However they are worded, all statements below give machine-learned estimates of the named method's results, not calculations or measurements. Some random noise has been added.

We report the estimated r2SCAN+rVV10 interfacial work of separation for a layer of Co(0001) on a substrate of Ga2O3(100) (β-gallia structure) with 3.8e14 atoms/cm² of S sandwiched between them (remark: this method failed a lab check: a work of adhesion's change between two substrates) as 0.55 J/m².
For the AgMg(110)-on-CoSi2(111) (fluorite structure) interface carrying an amount of Mg equivalent to 0.62 ML (remark: not checked against measurements), we find the estimated r2SCAN work of separation after relaxation to be about 1.7 J/m2.
For reference, the estimated r2SCAN relaxed adhesion energy (work per area to split the interface, minimized over which surface keeps the impurity) for the Mg(0001)/rock salt-type LiF(110) interface with an amount of Si equivalent to 0.67 ML (remark: not checked against measurements) is 0.9 J/m2.
For a system consisting of C-ended WC(0001) (tungsten carbide structure) covered first with 9.6 atoms/nm² of Mn and then with Cr(110) (remark: not checked against measurements), the estimated r2SCAN relaxed work of separation is 4.34 J/m².
The entry for an interface holding an amount of Cr equivalent to 0.57 ML between Al(111) and HfO2(101) (tetragonal zirconia structure) (remark: not checked against measurements) records the estimated r2SCAN relaxed work of separation (cost per unit area of detaching the film, with the impurity on the more favourable face) as 2.26 J/m2.
In this work, the relaxed separation work (lower of the values for leaving the impurity on the film or on the substrate) for Pb(111) deposited over 13.4 B atoms per square nanometre on scheelite-type CaMoO4(112) (remark: not checked against measurements) at the estimated r2SCAN level is 0.2 J/m2.
The interfacial work of separation (both surfaces relaxed, impurity retained by the one that binds it more strongly) that estimated r2SCAN assigns to Sb(0001) on Nb-ended aluminium diboride-type NbB2(0001) with 3.7e14 atoms/cm² of H between them (remark: not checked against measurements) is 1.4 J/m2.
The entry for the TiN(001)-on-CrB-type NbB(010) interface carrying 2.4 atoms/nm² of Zr (remark: this method has passed no lab check, and failed one on pairs that react) records the estimated r2SCAN+rVV10 impurity-modified work of separation as 1.4 J/m².
The estimated r2SCAN+rVV10 prediction for the interfacial work of separation (both surfaces relaxed, impurity retained by the one that binds it more strongly) of BaO-ended BaSnO3(001) (cubic perovskite structure) covered first with Cl at an areal density of 13.8 nm^-2 and then with Fe(110) (remark: this method failed a lab check: a work of adhesion's change between two substrates) is about 0.3 J/m².
